Estimated by a model fitted to DFT

LaSeF(10-10) [P6₃/mmc] with a Ta₂Si(101) [I4/mcm] overlayer | surrogate r2SCAN+rVV10 (remark: this method failed a lab check: work of separation) | ideal work of separation (W_sep): 0.87 J/m2
I4/mmm TiGa3(112) on F-43m CuCl(110) | surrogate r2SCAN+rVV10 (remark: this method failed a lab check: work of separation) | ideal work of separation (W_sep): 1.07 J/m2
Ta₄AlC₃(0001) [P6₃/mmc] with a LaCu₂(10-11) [P6/mmm] overlayer | surrogate r2SCAN+rVV10 | ideal work of separation (W_sep): 3.08 J/m2
Co₂MnSn(111) [Fm-3m] with a FeAl₆(001) [Cmcm] overlayer | surrogate r2SCAN+rVV10 | ideal work of separation (W_sep): 4.34 J/m2
LiI(100) [Fm-3m] with a ScAuSn(100) [F-43m] overlayer | surrogate r2SCAN+rVV10 | ideal work of separation (W_sep): 0.43 J/m2
Cmc21 Rb2Se3(110) on P-3m1 CaMg2Sb2(0001) | surrogate r2SCAN+rVV10 | ideal work of separation (W_sep): 0.38 J/m2
Pnma YF3(101) on R-3m Sr2NI(0001) | surrogate r2SCAN+rVV10 | ideal work of separation (W_sep): 0.5 J/m2
PbO(100) [Pbcm] with a MgF₂(101) [P4₂/mnm] overlayer | surrogate r2SCAN+rVV10 | ideal work of separation (W_sep): 0.26 J/m2
Nb₂Se₉(001) [P-1] with a SrS(100) [Fm-3m] overlayer | surrogate r2SCAN+rVV10 | ideal work of separation (W_sep): 0.43 J/m2
P42/mnm V8N(100) on Pm-3m YbIn(110) | surrogate r2SCAN+rVV10 | ideal work of separation (W_sep): 3.09 J/m2
LaMg₂(111) [Fd-3m] with a HfW₂(111) [Fd-3m] overlayer | surrogate r2SCAN+rVV10 | ideal work of separation (W_sep): 3.57 J/m2
Fm-3m ThGe(100) on Pmmn Cu3Sn(001) | surrogate r2SCAN+rVV10 | ideal work of separation (W_sep): 1.88 J/m2
Cs₂SnCl₆(111) [Fm-3m] with a TiB(101) [Pnma] overlayer | surrogate r2SCAN+rVV10 (remark: this method failed a lab check: work of separation) | ideal work of separation (W_sep): 2.32 J/m2
W₂C(010) [Pbcn] with a TmMg(110) [Pm-3m] overlayer | surrogate r2SCAN+rVV10 | ideal work of separation (W_sep): 3.93 J/m2
interface between Ti(0001) and TiB(101) (FeB type) | surrogate r2SCAN+rVV10 (remark: this method has passed no lab check, and failed one on pairs that react) | separation work: 5.16 J/m2
ScPtSb(110) [F-43m] with a Pd₂Si(10-10) [P-62m] overlayer | surrogate r2SCAN+rVV10 (remark: this method failed a lab check: work of separation) | ideal work of separation (W_sep): 2.58 J/m2
interface between Ga(010) and TaC(001) (rock salt type) | surrogate r2SCAN+rVV10 (remark: this method has passed no lab check, and failed one on pairs that react) | separation work: 1.64 J/m2
Pm-3m YPt3(100) on Pnma SrNbO3(010) | surrogate r2SCAN+rVV10 | ideal work of separation (W_sep): 3.12 J/m2
LaAsTe(001) [Pnma] with a ScRh₃(100) [Pm-3m] overlayer | surrogate r2SCAN+rVV10 (remark: this method failed a lab check: work of separation) | ideal work of separation (W_sep): 2.33 J/m2
BPO₄(100) [I-4] with a LaMg₂(100) [Fd-3m] overlayer | surrogate r2SCAN+rVV10 (remark: this method failed a lab check: work of separation) | ideal work of separation (W_sep): 0.89 J/m2
interface between Pt₃Sn(111) and C(111) (diamond structure) | surrogate r2SCAN+rVV10 (remark: this method failed its lab check) | separation work: 1.41 J/m2
ZnF₂(100) [P4₂/mnm] with a LaPd₃(100) [Pm-3m] overlayer | surrogate r2SCAN+rVV10 (remark: this method failed a lab check: work of separation) | ideal work of separation (W_sep): 1.46 J/m2
Ti₃AlC(100) [Pm-3m] with a TiSe₂(0001) [P-3m1] overlayer | surrogate r2SCAN+rVV10 | ideal work of separation (W_sep): 1.59 J/m2
CdSe(11-20) [P6₃mc] with a V₂AlC(0001) [P6₃/mmc] overlayer | surrogate r2SCAN+rVV10 (remark: this method failed a lab check: work of separation) | ideal work of separation (W_sep): 2.45 J/m2
Cmcm CsCuO(100) on R-3c Al2O3(01-12) | surrogate r2SCAN+rVV10 | ideal work of separation (W_sep): 1.02 J/m2
P63/mcm Hf5Si3(0001) on Pnma SrRuO3(010) | surrogate r2SCAN+rVV10 | ideal work of separation (W_sep): 5.02 J/m2
IrO₂(110) [P4₂/mnm] with a Mo₃Te₄(10-11) [R-3] overlayer | surrogate r2SCAN+rVV10 | ideal work of separation (W_sep): 1.11 J/m2
R3m NiS(11-20) on I41md TaAs(103) | surrogate r2SCAN+rVV10 | ideal work of separation (W_sep): 1.15 J/m2
BaZnO₂(01-12) [P3₁21] with a BaTiO₃(11-20) [R3m] overlayer | surrogate r2SCAN+rVV10 | ideal work of separation (W_sep): 1.89 J/m2
P63/mmc C(0001) on Pm-3m CsAu(110) | surrogate r2SCAN+rVV10 (remark: this method failed a lab check: work of separation) | ideal work of separation (W_sep): 0.35 J/m2
CuRhO₂(01-12) [R-3m] with a Cu₂ZnSiTe₄(001) [I-42m] overlayer | surrogate r2SCAN+rVV10 | ideal work of separation (W_sep): 0.87 J/m2
TiW(111) [Fd-3m] [bcc (111)] with a Cu(110) [Fm-3m] overlayer | surrogate r2SCAN+rVV10 | ideal work of separation (W_sep): 3.86 J/m2